Approximate values from a learned model for known or invented materials:

When the (1-10) face of B2 Ge2 O8 Sr1 in P-1 is calculated with ML-r²SCAN+rVV10, the ionization potential is 6.55 eV.
We ran ML-r2SCAN on the (11-20) surface of Y18WMo2S36 in P-3 and found that its ionization potential is 5.01 eV.
When the (001) surface of Ba4CdS5 in I4/m is calculated with ML-r2SCAN, the ionization potential is 4.47 eV.
We ran ML-r2SCAN on the (211) face of pyrochlore Er<sub>2</sub>Ti<sub>2</sub>O<sub>7</sub> (remark: 4f levels left out) and found that its ionization potential is 6.07 eV.
When the (1-10) face of Cu3 In4 O24 Sb6 in P-1 is calculated with ML-r²SCAN+U, the ionization potential is 6.89 eV.
When the (100) face of Mn1 O4 Tl4 in P4<sub>2</sub>/n is calculated with ML-r²SCAN+rVV10, the ionization potential is 4.27 eV.
We ran ML-r²SCAN+rVV10 on the (001) face of Al2 Mg6 N10 Si3 in P-1 and found that its ionization potential is 4.34 eV.
We ran ML-r²SCAN+rVV10 on the (031) face of Ag5 P4 Rh1 S2 Ti1 in P-1 and found that its ionization potential is 5.10 eV.
We ran ML-r2SCAN on the (110) face of K2 La4 O4 Te3 in I4/mmm and found that its ionization potential is 3.72 eV.
We ran ML-r2SCAN on the (0001) face of Ce2 S3 in R-3m and found that its ionization potential is 5.16 eV.
When the (110) surface of PbTi(AlO3)2 in P4mm is calculated with ML-r²SCAN+rVV10, the ionization potential is 6.33 eV.
We ran ML-r²SCAN+rVV10 on the (201) surface of Yb3DyTiO8 in C2/m (remark: 4f levels left out) and found that its ionization potential is 5.73 eV.
When the (10-14) face of Rb1 Se2 Y1 in R-3m is calculated with ML-r2SCAN, the ionization potential is 4.73 eV.
When the (0001) face of Cu1 K1 Pt1 S3 in P-31m is calculated with ML-r2SCAN, the ionization potential is 2.14 eV.
We ran ML-r2SCAN on the (100) face of Cu1 Na1 O6 Ta2 in P4<sub>2</sub>/nmc and found that its ionization potential is 3.99 eV.
We ran ML-r²SCAN+rVV10 on the (01-1) face of Cl8 P1 Y1 in P-1 and found that its ionization potential is 7.68 eV.
We ran ML-r2SCAN on the (101) surface of GeO2 in P2/m and found that its ionization potential is 8.55 eV.
When the (102) surface of AgZn2HoS4 in I-42m is calculated with ML-r²SCAN+rVV10 (remark: 4f levels left out), the ionization potential is 5.88 eV.
We ran ML-r2SCAN on the (110) face of Al1 O5 Sb1 Sr2 in Pbcm and found that its ionization potential is 4.89 eV.
When the (11-1) surface of NaFeSe2 in C2/c is calculated with ML-r²SCAN+rVV10, the ionization potential is 5.17 eV.
We ran ML-r²SCAN+rVV10 on the (010) surface of SrAlO2Br in Cmcm and found that its ionization potential is 6.99 eV.
We ran ML-r2SCAN on the (210) face of Fe3 Ga1 N4 in P-4m2 and found that its ionization potential is 4.67 eV.
When the (100) surface of MgNiNb4O12 in Cmmm is calculated with ML-r2SCAN, the ionization potential is 7.25 eV.
We ran ML-r2SCAN on the (001) face of C<sub>10</sub>H<sub>10</sub>ClNO<sub>3</sub> in P-1 and found that its ionization potential is 5.55 eV.